ML estimates for real and hypothetical materials (not calculations).

MgRh<sub>2</sub>O<sub>4</sub> (magnesium rhodium oxide) (Fd-3m, No. 227), neutral O-site vacancy, O-rich
functional: ML-r2SCAN
defect formation energy (no ionic relaxation): 4.1 eV

NiBa<sub>4</sub>Te<sub>2</sub>O<sub>12</sub> (P1, No. 1)
functional: ML-r2SCAN
T<sub>CW</sub>: -24 K